Estimated by a model fitted to DFT

- A15 Cr3Si (100) grown on cubic La (111): surrogate r2SCAN+rVV10 work of separation 3.28 J/m²
- tetragonal CuInS2 (101) grown on rhombohedral CsICl2 (01-12): surrogate r2SCAN+rVV10 work of separation 0.48 J/m²